Estimated by a model fitted to DFT

| formula | space group | system | method | remark | result |
|---|---|---|---|---|---|
| 4H-SiC | - | B_Si-Ga_C complex | ML-estimated HSE06 | - | binding energy (positive if they attract) (B_Si(-1) + Ga_C(-1) → B_Si–Ga_C(-2)) 0.07 eV |
| alpha-SnO | P4/nmm | first-neighbour pair formed by the In_Sn substitutional defect and one B atom in place of a host Sn atom | ML-predicted HSE06 | - | binding energy associated with B_Sn(+1) + In_Sn(-1) → B_Sn–In_Sn(0) 0.39 eV |
| BeO | - | interstitial Au in charge state -1, wurtzite | surrogate r2SCAN | - | diffusion barrier 0.96 eV |
| HfZrO4 | Pc | one N atom in place of a host O atom next to Na at an interstitial site, an ordered alloy | surrogate HSE06 | - | charge-conserving binding energy for N_O(+1) + Na_i(+1) → N_O–Na_i(+2) 0.04 eV |
| 2H-MoS2 | - | F substituting for S in the first coordination shell of Mg occupying one Mo site | ML-HSE06 | - | neutral-state association energy 2.15 eV |
| bixbyite Y2O3 | - | W_Y substitution beside a Ti atom occupying an Y site | surrogate HSE06 | - | binding energy associated with Ti_Y(-1) + W_Y(0) → Ti_Y–W_Y(-1) 0.67 eV |
| w-AlN | - | sulfur replacing a nitrogen atom next to an extra, interstitial carbon atom | ML-HSE06 | shallow levels aren't counted | thermodynamic +3/+2 level above the valence band 1.19 eV |
| α-Al2O3 | - | fluorine atom occupying an oxygen site paired with a Ni_Al substitution | ML-estimated HSE06 | shallow levels aren't counted | transition level above valence band (-2/-4) 8.06 eV |
| rutile (TiO2) | - | F on the O sublattice paired with a single La atom replacing Ti at nearest-neighbour distance | ML-HSE06 | shallow levels aren't counted | 0/-1 level relative to the VBM 3.09 eV |
| wurtzite GaN | - | chlorine replacing a nitrogen atom next to an extra, interstitial manganese atom | estimated HSE06 | - | binding energy (positive if they attract) (Cl_N(+2) + Mn_i(0) + e⁻ → Cl_N–Mn_i(+1)) 0.36 eV |
| germanium | - | Pd_Ge substitution beside boron in place of one germanium atom | ML-predicted HSE06 | - | binding energy (positive if they attract) (between neutral defects) 0.28 eV |
| monoclinic ZrO2 | - | nearest-neighbor pair of an oxygen vacancy and a vacancy on the oxygen site | estimated HSE06 | shallow levels aren't counted | transition level above valence band (+3/+2) 3.49 eV |
| monoclinic HfO2 | P21/c | single Re atom replacing Hf next to the S_O substitutional defect | ML-predicted HSE06 | - | pair binding energy (Re_Hf(+1) + S_O(0) → Re_Hf–S_O(+1)) 0.6 eV |
| zinc-blende InP | - | nearest-neighbour configuration of one Mn atom in place of a host In atom and a single Sr atom replacing In | ML-HSE06 | shallow levels aren't counted | -1/-2 thermodynamic level (from VBM) 0.88 eV |
| beta-Si3N4 | - | Y occupying one Si site and Ge at a site normally held by Si side by side | estimated HSE06 | shallow levels aren't counted | 0/-1 ionization level above the VBM 0.93 eV |
| Cu2O | - | Ga atom at an interstitial site in charge state +3, cuprite | estimated r2SCAN | - | hopping barrier for long-range diffusion 0.64 eV |
| α-quartz SiO2 | - | Al on Si's site next to Sr on Si's site | surrogate HSE06 | shallow levels aren't counted | +2/+1 thermodynamic level below the CBM 7.56 eV |
| titanium(IV) carbide (TiC) | Fm-3m, cubic | vacancy-mediated vanadium diffusion on the C sublattice, rock-salt | surrogate r2SCAN | - | migration barrier 4.48 eV |
| α-quartz GeO2 | - | interstitial vanadium diffusion, +5 charge state | ML-DFT (r2SCAN) | - | migration barrier 1.21 eV |
| C | Fd-3m | single Ge atom replacing C paired with a vacancy on the C sublattice at nearest-neighbour distance | ML-predicted HSE06 | - | binding energy of the -2 complex 8.46 eV |
| NiSi | Pnma | Ca migration by the vacancy mechanism, orthorhombic, on Si's site, paired with a vacancy of Si | ML-predicted r2SCAN | - | kinetic barrier to long-range diffusion 2.08 eV |
| rutile SnO2 | - | substitutional Cl on the O sublattice paired with Sb replacing a Sn atom | surrogate HSE06 | - | binding energy with the Fermi level at the valence band's top -0.73 eV |
| c-In2O3 | - | Mg-on-In substitution and the Mn-on-In substitution on neighbouring sites | surrogate HSE06 | shallow levels aren't counted | transition level above valence band (0/-1) 1.93 eV |
| zinc-blende GaP | F-43m | Cl at a site normally held by P as a nearest neighbour of a single F interstitial | ML-predicted HSE06 | - | binding energy with pair and constituents neutral 2.27 eV |